Estimates for ideal, clean interfaces

We ran ML-estimated r2SCAN+rVV10 on SrZnO<sub>2</sub>(001) deposited on NiFe<sub>2</sub>O<sub>4</sub>(100) [spinel (110)] and found that its interfacial work of separation is 1.93 J m⁻².
When Ti<sub>2</sub>O(0001) deposited on Ti<sub>3</sub>Ge(101) is calculated with ML-estimated r2SCAN+rVV10, the interfacial work of separation is 4.05 J m⁻².
When Nb<sub>3</sub>Ge(111) deposited on IrGe<sub>4</sub>(0001) is calculated with ML-estimated r2SCAN+rVV10, the interfacial work of separation is 3.75 J m⁻².
When LaNi<sub>2</sub>(100) deposited on Fe<sub>3</sub>Al(100) is calculated with ML-estimated r2SCAN+rVV10, the interfacial work of separation is 3.24 J m⁻².
When LaPt<sub>2</sub>(111) deposited on ZrSe<sub>3</sub>(001) is calculated with ML-estimated r2SCAN+rVV10 (remark: this method failed a lab check: work of separation), the interfacial work of separation is 1.7 J m⁻².
When P-3m1 ZrTe2(0001) on Pmmn Cu3Ge(001) is calculated with ML-estimated r2SCAN+rVV10, the interfacial work of separation is 0.77 J m⁻².
When TiGe<sub>2</sub>(010) deposited on AlPO<sub>4</sub>(0001) is calculated with ML-estimated r2SCAN+rVV10 (remark: this method failed a lab check: work of separation), the interfacial work of separation is 1.27 J m⁻².
We ran ML-estimated r2SCAN+rVV10 on P63mc PbI2(0001) on P63/mmc Al5C3N(0001) and found that its interfacial work of separation is 0.27 J m⁻².
We ran ML-estimated r2SCAN+rVV10 on Fm-3m Rb2SnCl6(110) on P-4m2 AlInP2(100) [zincblende (110)] and found that its interfacial work of separation is 0.36 J m⁻².
We ran ML-estimated r2SCAN+rVV10 on Nb<sub>2</sub>GaC(0001) deposited on FeAs<sub>2</sub>(001) (remark: this method failed a lab check: work of separation) and found that its interfacial work of separation is 4.45 J m⁻².
We ran ML-estimated r2SCAN+rVV10 on Cmcm NiB(111) on I-4 BAsO4(100) (remark: this method failed a lab check: work of separation) and found that its interfacial work of separation is 0.84 J m⁻².
When C2/m NbSb2(20-1) on P4/mmm TaRu(101) is calculated with ML-estimated r2SCAN+rVV10, the interfacial work of separation is 3.16 J m⁻².